Machine-learning estimates, not calculations

Within estimated DFT-HSE06, the (v_{Hf}–B_{Hf}) defect complex in monoclinic hafnium oxide (P21/c, no. 14) (remark: shallow levels aren't counted) is found to have a transition level ε(−3/−5) measured from the VBM of 2.39 eV.